{"compound": "Ge2TeS4F7", "space_group": "Amm2", "method": "ML-r²SCAN+rVV10", "effective hole mass [m_0]": 2.5}
{"compound": "C3H8INO2", "space_group": "P21/c", "method": "ML-r²SCAN", "effective hole mass [m_0]": 5}
{"compound": "AgZrSbO5", "space_group": "P213", "method": "ML-r²SCAN", "effective hole mass [m_0]": 12}
{"compound": "Ca6Co3YO12", "space_group": "C2", "method": "ML-r²SCAN+U", "effective hole mass [m_0]": 9}
{"compound": "Mn6P2W3O28", "space_group": "P21", "method": "ML-r²SCAN", "effective hole mass [m_0]": 14}
{"compound": "Sr3MgHf4O12", "space_group": "Pm", "method": "ML-r²SCAN", "effective hole mass [m_0]": 3}
{"compound": "C13H19FO5", "space_group": "P21", "method": "ML-r²SCAN+rVV10", "effective hole mass [m_0]": 14}
{"compound": "La3NpP2N8", "space_group": "P-3m1", "method": "ML-r²SCAN", "effective hole mass [m_0]": 1.9}
{"compound": "La6FeBr10", "space_group": "P41", "method": "ML-r²SCAN+rVV10", "effective hole mass [m_0]": 8}
{"compound": "Al3PO7", "space_group": "P42/mmc", "method": "ML-r²SCAN+U", "effective hole mass [m_0]": 2.1}
{"compound": "Ge15H14O6", "space_group": "Cm", "method": "ML-r²SCAN+rVV10", "effective hole mass [m_0]": 1.6}
{"compound": "H17C21N6O5", "space_group": "R-3", "method": "ML-r²SCAN+rVV10", "effective hole mass [m_0]": 11}
{"compound": "MgZn2Cl6", "space_group": "P3m1", "method": "ML-r²SCAN+rVV10", "effective hole mass [m_0]": 3.1}
{"compound": "cesium calcium bromide (CsCaBr3)", "space_group": "Pnma", "method": "ML-r²SCAN+rVV10", "effective hole mass [m_0]": 4}
{"compound": "AlHfTa5O16", "space_group": "P2", "method": "ML-r²SCAN", "effective hole mass [m_0]": 4}
{"compound": "Rb2Zn2Ge3Cl12", "space_group": "P-1", "method": "an ML model of a calculation of effective masses (r²SCAN on HSE06's structure, without spin-orbit coupling)", "average hole effective mass [m_0]": 3.1}
{"compound": "stannous pyrophosphate (Sn2P2O7)", "space_group": "P21/c", "method": "ML-r²SCAN", "effective hole mass [m_0]": 2.6}
{"compound": "Ba4BiPbF13", "space_group": "Pca21", "method": "ML-r²SCAN", "effective hole mass [m_0]": 9}
{"compound": "K2Zn5As4", "space_group": "Cmcm", "method": "ML-r²SCAN", "effective hole mass [m_0]": 0.5}
{"compound": "CaCe4N6", "space_group": "C2/m", "method": "ML-r²SCAN", "effective hole mass [m_0]": 1.9}
{"compound": "SrCaMn2O6", "space_group": "I-42m", "method": "ML-r²SCAN+U", "effective hole mass [m_0]": 2.0}
{"compound": "K2NpBr4Cl2", "space_group": "C2/m", "method": "ML-r²SCAN+rVV10", "effective hole mass [m_0]": 7}
{"compound": "RePN4", "space_group": "I-4", "method": "ML-r²SCAN", "effective hole mass [m_0]": 1.8}
{"compound": "MnGe(P2O7)2", "space_group": "P1", "method": "ML-r²SCAN+U", "effective hole mass [m_0]": 11}
{"compound": "Na2TlCoO4", "space_group": "P2/m", "method": "ML-r²SCAN", "effective hole mass [m_0]": 3.1}
{"compound": "TiGeBi2O7", "space_group": "P21/c", "method": "ML-r²SCAN", "effective hole mass [m_0]": 2.6}
{"compound": "Li2CoZnF7", "space_group": "P-1", "method": "ML-r²SCAN+U", "effective hole mass [m_0]": 10}
{"compound": "K4UO2(CO3)3", "space_group": "Cc", "method": "ML-r²SCAN", "effective hole mass [m_0]": 25}
{"compound": "YTeI", "space_group": "Pmmn", "method": "ML-r²SCAN+rVV10", "effective hole mass [m_0]": 0.5}
{"compound": "C11H15ClO", "space_group": "P-1", "method": "ML-r²SCAN+rVV10", "effective hole mass [m_0]": 10}
{"compound": "Ca3As2O6", "space_group": "P-1", "method": "ML-r²SCAN", "effective hole mass [m_0]": 5}
{"compound": "C10H22Cl4Mn2B2", "space_group": "P-1", "method": "ML-r²SCAN+rVV10", "effective hole mass [m_0]": 25}